Machine-learning estimates for possibly hypothetical materials:

We ran ML-r²SCAN+U on Sr₂CrAsO₆ (space group C2/m) and found that its estimated Eg (with SOC) is 2.11 eV. When BaCu₂Se₂(100)/MgBr₂(0001) is calculated with ML-r²SCAN+rVV10, the interface dipole is 0.70 eV. When Sc_Cu in SrCu₂GeS₄ (space group P3₂21) (in the growth that favours it most) is calculated with ML-r²SCAN with HSE06 band edges (remark: further charges may be stable), the energy of formation for net charge 0 with the electron chemical potential at the VBM is 3.11 eV. When Ce₃GaBr₃ (cerium gallium bromide) (space group Pm3̄m) is calculated with ML-r²SCAN+rVV10, the S-wave velocity VS is 2.16 km s⁻¹.